These calculated values have been blurred a little, so none is exact.

Evaluating the Em (3D, upper bound) for indium hopping between interstitial positions in monoclinic hafnium dioxide (1+ charge state) with approximate r²SCAN gives about 2.48 eV.
Turning to O migration by the interstitial mechanism in WSe2 (P63/mmc, bulk 2H, charge 0), the approximate r²SCAN Em (3D, upper bound) amounts to about 2.65 eV.
Evaluating the diffusion barrier in the (1 0 0) plane (upper limit) for silicon hopping between interstitial positions in θ-aluminium oxide (4+ charge state) (remark: In r2SCAN a form with the displaced host atom further from the guest, or the host further rearranged, lies up to 0.2 eV below the lowest compact form) with approximate r²SCAN gives 2.18 eV.
Based on approximate r²SCAN, the diffusion barrier in the (0 1 0) plane (upper limit) for beryllium hopping between interstitial positions in ordered ferroelectric Hf0.5Zr0.5O2 (2+ charge state) is estimated at about 0.84 eV.
If approximate r²SCAN is used for platinum hopping between interstitial positions in β-gallia (neutral charge state), the resulting diffusion barrier in the (2 0 -1) plane (upper limit) is about 2.99 eV.
Estimated Em (3D, upper bound) for Br migration by the interstitial mechanism in GeO2 (P3121, α-quartz, charge +1) (approximate r²SCAN): about 1.92 eV.
Checked the approximate r²SCAN diffusion barrier in the (2 0 -1) plane (upper limit) for palladium hopping between interstitial positions in θ-aluminium oxide (2+ charge state) and got 2.14 eV.
The approximate r²SCAN prediction for the Em (3D, upper bound) of nitrogen hopping between interstitial positions in θ-aluminium oxide (1- charge state) is 3.08 eV.
